Machine-learning estimates, not calculations

We ran ML-predicted r2SCAN+rVV10 on the FePt(100) [P4/mmm]/RbI(110) [Fm-3m] interface (remark: this method failed a lab check: work of separation) and found that its work of separation is 0.54 J m-2.

When the MgF2(100) [P42/mnm]/PbSe(100) [Fm-3m] interface is calculated with ML-predicted r2SCAN+rVV10, the work of separation is 0.24 J m-2.